A fitted model's guesses.

[ML-HSE06 + spin-orbit coupling] Ga₀.₁₈₇₅Al₀.₈₁₂₅Sb/In₀.₄₃₇₅Ga₀.₅₆₂₅As₀.₉₃₇₅Sb₀.₀₆₂₅, strained to In₀.₉₃₇₅Al₀.₀₆₂₅P (001): predicted band gap of In₀.₄₃₇₅Ga₀.₅₆₂₅As₀.₉₃₇₅Sb₀.₀₆₂₅ = 0.56 eV
[ML-r2SCAN+rVV10] Th2NiAsTe2 [P21/m]: ε2^inter(3 eV) = 12
[ML-r2SCAN] Mn3GeO7 [P1]: MFA critical temperature Tc = 272 K
[ML-r2SCAN with HSE06's shift] MgZrOx glass (Mg:Zr = 62:38) (remark: a learned potential made the glass; this method failed a lab check): refractive index at 633 nm = 1.93